Approximate values from a learned model for real and hypothetical materials (not first-principles results):

Within ML-r2SCAN, a (100) slab of Pd2CuCa3Sr3 [Pnma, no. 62] is found to have a specific surface energy of 0.5 J/m2.
Within ML-r2SCAN, Tl8Mg9HoCaBa3 [P-6, no. 174] is found to have a shear modulus μ of 21 GPa.
Within ML-r²SCAN+rVV10 with HSE06 band edges, the cubic GeTe(110)/BaAl2O4(0001) interface is found to have an E_v(GeTe) - E_v(BaAl2O4) of 3.8 eV.
Within ML-r²SCAN+rVV10 and HSE06, Mg7Al9In7CoSe32 [P21/m] is found to have an optical permittivity ε_opt of 5.8.
Within ML-r2SCAN, GaBaAsO4·8H2O [I41md, no. 109] is found to have a compression modulus of 43 GPa.
amorphous SiO2/HfO2 with an oxide layer of 75% Te and 25% Sr was studied in ML-r2SCAN (remark: a learned potential made the glass; this method failed a lab check; the HfO2 is largely crystalline), where its gate threshold voltage shift equals -0.89 V.
Within ML-r²SCAN+rVV10, a stack of two FePSe3 monolayers (remark: this method failed a lab check) is found to have an interfacial work of separation of 0.28 J/m2.
Within ML-RPBE, a (-111) slab of Si8Ge7Pd8Ru [P1, no. 1] is found to have an E_ad of Cl using RPBE of -1.0 eV.